Properties predicted by machine learning for materials that may not exist (not first-principles results)

With ML-r²SCAN+rVV10 with HSE06 band edges, we obtain for hexagonal GaS (0001) deposited on orthorhombic Ca$_3$AsN (110) a barrier height for holes going from the film to the substrate of -2.0 eV.